# ML estimates for materials that may not exist (not calculations)

## Ca3Y3(BO3)5 [P6_3mc]
ML-r²SCAN results
largest electromechanical coupling k_t²: 0.26 %

## La4O4S3 [Amm2]
ML-r²SCAN results
largest electromechanical coupling k_t²: 1.19 %

## LaSiBO5 stillwellite [P3_121]
ML-r²SCAN results
largest electromechanical coupling k_t²: 0.23 %

## yttrium cesium oxide Y4Cs4O11 [Pm]
ML-r²SCAN results
largest electromechanical coupling k_t²: 0.50 %